Properties predicted by machine learning for real and hypothetical materials.

monolayer MoTe2 on NiAl(110); ML-r2SCAN+rVV10; unrelaxed W_sep 0.78 J/m2
ZrTe2/1L ZrS2 contact; ML-r2SCAN+rVV10; unrelaxed W_sep 0.24 J/m2
monolayer Bi2Se3 on Pt3Sn(111); ML-r2SCAN+rVV10; unrelaxed W_sep 0.83 J/m2
monolayer antimonene on Re(0001); ML-r2SCAN+rVV10; unrelaxed W_sep 1.57 J/m2